Within ML-r2SCAN+rVV10, Cmcm InVO4(010) on P2/c Lu2WO6(001) is found to have a shortest nearest-neighbour distance across the interface of 1.93 angstrom.
zinc sulfide (111)A [F-43m] covered by CuAl(001) [C2/m] was studied in ML-r2SCAN+rVV10, where its shortest nearest-neighbour distance across the interface equals 2.25 angstrom.
Within ML-r2SCAN+rVV10, boron phosphide (110) [F-43m] covered by niobium diarsenide (001) [C2/m] is found to have a shortest nearest-neighbour distance across the interface of 2.18 angstrom.
Within ML-r2SCAN+rVV10, LuPd(100) [Pm-3m] covered by cobalt disilicide (110) [Fm-3m] is found to have a shortest nearest-neighbour distance across the interface of 2.51 angstrom.